Estimates for ideal, clean interfaces

Q: What does estimated r2SCAN+rVV10 give for Th (110) grown on TiTc (110)?
A: The work of separation (WoS) is 3.3 J m-2.

Task: estimate the estimated r2SCAN+rVV10 result for DyCl3 (001) grown on YScO3 (001).
Answer: work of separation (WoS) 0.9 J m-2

Task: estimate the estimated r2SCAN+rVV10 result for TiSi2 (021) (Cmcm) grown on Al (100).
Answer: work of separation (WoS) 1.99 J m-2

Task: estimate the estimated r2SCAN+rVV10 result for Ga (100) grown on SrGeTeO6 (11-22) (remark: this method failed a lab check: work of separation).
Answer: work of separation (WoS) 1.46 J m-2

Q: What does estimated r2SCAN+rVV10 give for ErMg (111) grown on NaCl (100) (remark: this method failed a lab check: work of separation)?
A: The work of separation (WoS) is 0.46 J m-2.

Task: estimate the estimated r2SCAN+rVV10 result for NiMnSb (110) grown on TiPtGe (110) (remark: this method failed a lab check: work of separation).
Answer: work of separation (WoS) 3.54 J m-2

Task: estimate the estimated r2SCAN+rVV10 result for NbSe3 (001) grown on 4H SiC (11-20) (remark: this method failed a lab check: work of separation).
Answer: work of separation (WoS) 0.89 J m-2

Task: estimate the estimated r2SCAN+rVV10 result for Co (0001)/Al-terminated 211 MAX-type Ta2AlC (0001) (remark: this method has passed no lab check, and failed one on pairs that react).
Answer: interfacial cleavage energy 3.9 J m-2

Task: estimate the estimated r2SCAN+rVV10 result for KAs (001) grown on monoclinic HfO2 (11-1).
Answer: work of separation (WoS) 0.5 J m-2

Q: What does estimated r2SCAN+rVV10 give for YP (100) grown on SrAg5 (0001)?
A: The work of separation (WoS) is 1.29 J m-2.

Task: estimate the estimated r2SCAN+rVV10 result for Pb (100) grown on Co2Si (100).
Answer: work of separation (WoS) 2.66 J m-2

Q: What does estimated r2SCAN+rVV10 give for NdTe (100) grown on ThSe2 (001) (remark: this method failed a lab check: work of separation)?
A: The work of separation (WoS) is 0.86 J m-2.

Q: What does estimated r2SCAN+rVV10 give for Ru5Si3 (100) grown on Ge (100) (remark: this method failed a lab check: work of separation)?
A: The work of separation (WoS) is 3.7 J m-2.

Q: What does estimated r2SCAN+rVV10 give for Fe3Al2Si4 (010) grown on wurtzite CuI (10-10) (remark: this method failed a lab check: work of separation)?
A: The work of separation (WoS) is 1.34 J m-2.

Task: estimate the estimated r2SCAN+rVV10 result for Y4C5 (100) grown on AlInN2 (100) [wurtzite (11-20)] (remark: this method failed a lab check: work of separation).
Answer: work of separation (WoS) 1.91 J m-2

Task: estimate the estimated r2SCAN+rVV10 result for Sn (100) grown on V3S (110).
Answer: work of separation (WoS) 1.93 J m-2

Task: estimate the estimated r2SCAN+rVV10 result for Fm-3m ThN(100) on C2/m NbAs2(10-1).
Answer: work of separation (WoS) 2.04 J m-2

Q: What does estimated r2SCAN+rVV10 give for Fm-3m Rh(100) on P21/c NdS2(100) (remark: this method failed a lab check: work of separation)?
A: The work of separation (WoS) is 2.4 J m-2.

Task: estimate the estimated r2SCAN+rVV10 result for LaZn (100) grown on Si (100) (remark: this method failed a lab check: work of separation).
Answer: work of separation (WoS) 3.73 J m-2

Q: What does estimated r2SCAN+rVV10 give for Sr2Nb2O7 (010) grown on KDyS2 (10-14)?
A: The work of separation (WoS) is 0.83 J m-2.

Task: estimate the estimated r2SCAN+rVV10 result for Mg (0001)/orthorhombic perovskite-type SrHfO3 (001) (remark: this method failed a lab check: a work of adhesion's change between two substrates).
Answer: interfacial cleavage energy 0.93 J m-2

Task: estimate the estimated r2SCAN+rVV10 result for Ca2PI (0001) grown on BaTe2 (100).
Answer: work of separation (WoS) 0.47 J m-2

Task: estimate the estimated r2SCAN+rVV10 result for SrSnO3 (001) grown on NdGaO3 (001).
Answer: work of separation (WoS) 3.09 J m-2

Q: What does estimated r2SCAN+rVV10 give for Co (0001)/B-terminated CuAl2-type Ta2B (001) (remark: this method has passed no lab check, and failed one on pairs that react)?
A: The interfacial cleavage energy is 4.83 J m-2.

Q: What does estimated r2SCAN+rVV10 give for LaGa2 (10-12) grown on VRh3 (100)?
A: The work of separation (WoS) is 3.38 J m-2.

Task: estimate the estimated r2SCAN+rVV10 result for Pt3Si (11-1) grown on Ag2SO4 (111) (remark: this method failed a lab check: work of separation).
Answer: work of separation (WoS) 1.38 J m-2

Q: What does estimated r2SCAN+rVV10 give for TlBr (110) grown on KCl (100)?
A: The work of separation (WoS) is 0.25 J m-2.

Q: What does estimated r2SCAN+rVV10 give for YB2 (10-10) grown on FeCo (110)?
A: The work of separation (WoS) is 5.06 J m-2.

Task: estimate the estimated r2SCAN+rVV10 result for R-3m As(0001) on Fm-3m GeTe(111) (remark: this method failed a lab check: work of separation).
Answer: work of separation (WoS) 0.35 J m-2

Task: estimate the estimated r2SCAN+rVV10 result for Nb3Sn (110) grown on tetragonal ZrO2 (100) (remark: this method failed a lab check: work of separation).
Answer: work of separation (WoS) 2.46 J m-2

Task: estimate the estimated r2SCAN+rVV10 result for TaO2 (110) grown on ScAs (100).
Answer: work of separation (WoS) 1.12 J m-2

Q: What does estimated r2SCAN+rVV10 give for Fm-3m Ac(110) on P6422 TaSi2(10-10)?
A: The work of separation (WoS) is 2.54 J m-2.